Ga–BAs (001) interface by ML-r2SCAN → interface energy 0.57 J/m²
Gd–diamond (100) interface by ML-r2SCAN → interface energy 2.11 J/m²
TiSb–Si (111) interface, with Pt segregation by ML-r2SCAN → interface energy 0.05 J/m²
Y5Ge3–6H-SiC (0001) interface by ML-r2SCAN → interface energy 1.57 J/m²
Tl–CdTe (110) interface by ML-r2SCAN → interface energy 0.17 J/m²
VIr3–β-Ga2O3 (010) interface by ML-r2SCAN → interface energy 2.27 J/m²
CoAl–Si (110) interface, with Sc segregation by ML-r2SCAN → interface energy 0.35 J/m²
Na–AlN (000-1) interface by ML-r2SCAN → interface energy 1.86 J/m²